Estimates, from a fitted model

For each compound: ML-estimated Debye temperature Θ_D [kelvins]; ML-estimated fusion temperature [kelvin]; ML-estimated atomic volume [Å³]
Mn2C (Pnnm): 540 1634 9.8
RhGe0.2Si0.8: 400 1744 13.6
C7H6Re4O3: 300 861 11.4
NiS0.46Se1.54: 310 1046 17.2
Y0.14Tm0.86Zn: 260 1341 22
LaNi4TeAs13: 330 1235 18.7
Mn2.95Ga0.9Si0.1 (P6_3/mmc): 380 1322 13.5
V0.6Mo0.4 (Im-3m): 390 2243 14.4